Machine-learning estimates, not calculations

At the ML-r²SCAN+rVV10 level, BeTe(110) deposited on RuSb2(110) shows a work of interfacial separation of 0.46 J m-2.
According to ML-r²SCAN+rVV10, LaCuO3(11-20) deposited on Mg(0001) has a work of interfacial separation of 5.57 J m-2.
At the ML-r²SCAN+rVV10 level, TiGa3(101) deposited on Li(100) shows a work of interfacial separation of 2.12 J m-2.
At the ML-r²SCAN+rVV10 level, Pm-3m VTc(111) on R-3m GeSb2Te4(0001) (remark: this method failed a lab check: work of separation) shows a work of interfacial separation of 2.51 J m-2.
At the ML-r²SCAN+rVV10 level, Ti4O5(100) deposited on TaRu(101) shows a work of interfacial separation of 3.16 J m-2.
According to ML-r²SCAN+rVV10, P21/c ZnAs2(100) on Fm-3m TbN(100) has a work of interfacial separation of 0.8 J m-2.
At the ML-r²SCAN+rVV10 level, Fm-3m Pd(111) on Pmmn Cu3Sn(100) shows a work of interfacial separation of 3.82 J m-2.
According to ML-r²SCAN+rVV10, Pb(001) bonded to delafossite-structured PtCoO2(01−12) (remark: this method has passed no lab check, and failed one on pairs that react) has a work of separation (WoS) of 1.34 J m-2.
At the ML-r²SCAN+rVV10 level, Mo(110) deposited on V(110) shows a work of interfacial separation of 5.62 J m-2.
At the ML-r²SCAN+rVV10 level, Sb2Te3(0001) deposited on In2Ge2O7(010) shows a work of interfacial separation of 0.47 J m-2.
According to ML-r²SCAN+rVV10, LiBr(110) deposited on SnSe(010) [Cmcm] has a work of interfacial separation of 0.27 J m-2.
At the ML-r²SCAN+rVV10 level, Ni3Ge(111) deposited on Li(111) shows a work of interfacial separation of 2.15 J m-2.